RhPaBi2 (P-3m1), (10-10) surface
functional: ML-r2SCAN+rVV10
WF: 4.20 eV

MgRuSi (031) (Pnma, #62)
functional: ML-r2SCAN
WF: 4.16 eV

Ag4Zn2Sn (301) (I4/mmm, #139)
functional: ML-r2SCAN
WF: 4.40 eV

NbV2C2 (10-14) (R-3m, #166)
functional: ML-LDA
WF: 4.25 eV

MoMnO4 (131) (Cmmm, #65)
functional: ML-r2SCAN
WF: 5.41 eV

Ni12CN2 (0001) (P312, #149)
functional: ML-r2SCAN
WF: 5.41 eV

Co3Al2Sn2 (001) (Immm, #71)
functional: ML-r2SCAN
WF: 4.56 eV

Hf9Ti4B (10-10) (P6_3/mmc, #194)
functional: ML-r2SCAN
WF: 3.69 eV